Within ML-DFT-r2SCAN, K2Ag4Mg2O5 [R3m, #160] (at 300 K) is found to have an isotopically pure lattice thermal conductivity of 1.97 W/(m K).
AgAlTeSe [I2_12_12_1, #24] was studied in ML-DFT-r2SCAN, where its mean lattice thermal conductivity with one isotope of each element at 300 K by the Boltzmann equation in r2SCAN equals 0.69 W/(m K).
Within ML-DFT-r2SCAN, ZnCN2 [P63/mmc] (at 300 K) is found to have an isotopically pure lattice thermal conductivity of 4.6 W/(m K).
Cs4B6Mg3Sb8 [F23, #196] (temperature: 300) was studied in ML-DFT-r2SCAN, where its mean lattice thermal conductivity with one isotope of each element at 300 K by the Boltzmann equation in r2SCAN equals 0.33 W/(m K).
Within ML-r2SCAN+U, MgCoTeO6 [P-31c, #163] (at 300 K) is found to have an isotopically pure lattice thermal conductivity of 10.1 W/(m K).
Within ML-DFT-r2SCAN, Sr2Sb2O7 weberite (at 300 K) is found to have an isotopically pure lattice thermal conductivity of 3.8 W/(m K).
AgGa2PTe2 [I-4m2] was studied in ML-r2SCAN+rVV10, where its mean lattice thermal conductivity with one isotope of each element at 300 K by the Boltzmann equation in r2SCAN equals 2.28 W/(m K).
Within ML-DFT-r2SCAN, NiSr2SnSi2O8 [P-3m1, #164] (at 300 K) is found to have an isotopically pure lattice thermal conductivity of 1.92 W/(m K).
Within ML-r2SCAN+rVV10, Be2Mg2As2O [I4/mmm, #139] (at 300 K) is found to have an isotopically pure lattice thermal conductivity of 9.0 W/(m K).
Ti3Sn2GeIr3 [P1] (temperature: 300) was studied in ML-DFT-r2SCAN, where its mean lattice thermal conductivity with one isotope of each element at 300 K by the Boltzmann equation in r2SCAN equals 9.1 W/(m K).
Bi2Lu4O9 [Pbam, #55] (at 300 K) was studied in ML-DFT-r2SCAN, where its isotopically pure lattice thermal conductivity equals 3.4 W/(m K).
SrTi(PO4)2 [C2/m] was studied in ML-DFT-r2SCAN, where its mean lattice thermal conductivity with one isotope of each element at 300 K by the Boltzmann equation in r2SCAN equals 2.47 W/(m K).